Compound & Space group & Functional & Result \\
\hline
AuPd$_{2}$Sr$_{2}$ & C2/c, No. 15 & ML-r²SCAN & plasma energy 3.25 eV \\
YbRb$_{3}$F$_{6}$ & R$\bar{3}$m, No. 166 & ML-r²SCAN & estimated energy band gap 1.22 eV \\